Machine-learning estimates, not calculations

{"formula": "tetragonal TaO2(100) grown on L12 Ni3Si(111)", "xc": "estimated r²SCAN+rVV10", "interfacial work of separation [J m-2]": 1.66}
{"formula": "zircon-type TbVO4(100) grown on rhombohedral Sr2NI(0001)", "xc": "estimated r²SCAN+rVV10", "interfacial work of separation [J m-2]": 0.24}
{"formula": "tetragonal Na2HgO2(110) grown on tetragonal Ba4As2O(110)", "xc": "estimated r²SCAN+rVV10", "interfacial work of separation [J m-2]": 0.53}
{"formula": "Fm-3m CaF2(110) on Pbcn Rh2O3(100)", "xc": "estimated r²SCAN+rVV10", "interfacial work of separation [J m-2]": 1.19}
{"formula": "tetragonal SrNb4O6(001) grown on cubic SiC2N4(100)", "xc": "estimated r²SCAN+rVV10", "remark": "this method failed a lab check: work of separation", "interfacial work of separation [J m-2]": 1.55}
{"formula": "hexagonal Zn(10-10) grown on orthorhombic CaCl2(110)", "xc": "estimated r²SCAN+rVV10", "remark": "this method failed a lab check: work of separation", "interfacial work of separation [J m-2]": 0.26}
{"formula": "TaN(10-10) (P-62m) grown on orthorhombic Zr3AlN(001)", "xc": "estimated r²SCAN+rVV10", "interfacial work of separation [J m-2]": 3.99}
{"formula": "1T'-MoTe2(001) grown on monoclinic Ni3Sn4(20-1)", "xc": "estimated r²SCAN+rVV10", "interfacial work of separation [J m-2]": 0.7}